Surrogate-model predictions

Calculations on Pm-3m ZrIr3(100) on P63/mmc MoS2(0001) with ML-estimated r²SCAN+rVV10 (remark: this method failed a lab check: work of separation) yield a work of separation of 2.01 J/m².
With ML-estimated r²SCAN+rVV10, we obtain for CoGa<sub>3</sub>(111) (P4<sub>2</sub>/mnm) on In(101) (I4/mmm) a work of separation of 1.51 J/m².